Estimates for ideal, clean interfaces

{"compound": "Pm-3m SrTl(110) on P-3m1 Nd2O3(01-11)", "method": "ML-estimated r²SCAN+rVV10", "remark": "this method failed a lab check: work of separation", "work of separation [J/m²]": 0.9}
{"compound": "cubic Cu(111)/hexagonal V2GaC(10-10)", "method": "ML-estimated r²SCAN+rVV10", "work of separation [J/m²]": 1.94}
{"compound": "hexagonal YCu5(10-10)/cubic InAs(110)", "method": "ML-estimated r²SCAN+rVV10", "remark": "this method failed a lab check: work of separation", "work of separation [J/m²]": 1.79}
{"compound": "rutile-structured SiO2(100) with a TiAl(101) overlayer", "method": "ML-estimated r²SCAN+rVV10", "remark": "this method failed a lab check: a work of adhesion's change between two substrates", "work of separation [J/m²]": 0.83}
{"compound": "rhombohedral RbLaSe2(10-14)/cubic GaP(110)", "method": "ML-estimated r²SCAN+rVV10", "work of separation [J/m²]": 0.39}
{"compound": "R-3m MoB2(10-11) on C2/m Ni3Sn4(20-1)", "method": "ML-estimated r²SCAN+rVV10", "work of separation [J/m²]": 3.19}
{"compound": "Ag(001) on BiOCl(001) (matlockite structure)", "method": "ML-estimated r²SCAN+rVV10", "remark": "this method failed a lab check: a work of adhesion's change between two substrates", "work of separation [J/m²]": 0.51}
{"compound": "tetragonal Gd2BiO2(101)/orthorhombic Y3Ge5(010)", "method": "ML-estimated r²SCAN+rVV10", "work of separation [J/m²]": 1.33}
{"compound": "cubic PbTiO3(110)/rhombohedral LaAlO3(10-14)", "method": "ML-estimated r²SCAN+rVV10", "work of separation [J/m²]": 3.21}
{"compound": "P-3m1 SrMg2As2(10-11) on F-43m LuNiSb(110)", "method": "ML-estimated r²SCAN+rVV10", "work of separation [J/m²]": 0.99}
{"compound": "hexagonal NbN(10-10)/cubic LiBr(100)", "method": "ML-estimated r²SCAN+rVV10", "remark": "this method failed a lab check: work of separation", "work of separation [J/m²]": 0.26}
{"compound": "cubic ScPtSb(110)/orthorhombic CaCl2(110)", "method": "ML-estimated r²SCAN+rVV10", "work of separation [J/m²]": 0.5}
{"compound": "cubic Fe(100)/hexagonal LaSeF(10-10)", "method": "ML-estimated r²SCAN+rVV10", "remark": "this method failed a lab check: work of separation", "work of separation [J/m²]": 0.44}
{"compound": "R-3m MoB2(10-14) on Pnma TiB(101)", "method": "ML-estimated r²SCAN+rVV10", "work of separation [J/m²]": 5.69}
{"compound": "Pm-3m ZrRu(110) on P4/mmm NbIr(100)", "method": "ML-estimated r²SCAN+rVV10", "work of separation [J/m²]": 4.78}
{"compound": "cubic PdCu3(100)/rhombohedral Bi3Se4(0001)", "method": "ML-estimated r²SCAN+rVV10", "work of separation [J/m²]": 1.64}